# Learned estimates of DFT results for possibly hypothetical materials (not calculations)

Within ML-r2SCAN on a learned potential's paths, V_O migration in YCr8O7 (space group R3) (path: the easiest) is found to have an activation barrier for hopping of 1.19 eV.

Within ML-r²SCAN, Ca3Ni6Al2 (space group Im-3m) is found to have a B0 of 84 GPa.

glassy indium-tellurium-selenium (15 at.% In, 16 at.% Te and 69 at.% Se) was studied in ML-r2SCAN+rVV10 (remark: a learned potential made the glass), where its formation energy equals -0.14 eV per atom.

HgAl2Te4 (space group I-4) was studied in ML-HSE, where its estimated band gap equals 1.96 eV.

Within ML-r2SCAN+rVV10, R-3 CaSnF6(01-12) on P4/mmm Ca3BN3(110) (remark: this method failed a lab check) is found to have a work of separation (WoS) of 1.08 J m⁻².

Within ML-r²SCAN, Cr12In3BiO24 (space group Cm) is found to have a modulus of rigidity (G) of 74 GPa.

Within ML-HSE06 + spin-orbit coupling, the GaAs1−xSbx (x = 0.875)/GaSb interface, (001) orientation, at the in-plane lattice constant of InP (remark: this method failed a lab check) is found to have an Ev(first layer) - Ev(second layer) of -0.10 eV.

Ac on Pa's site in Sr2AcPaO6 (space group P21212) (in the growth that favours it most) was studied in ML-r2SCAN with HSE06 band edges (remark: further charges may be stable), where its E_form (EF at midgap) equals 0.07 eV.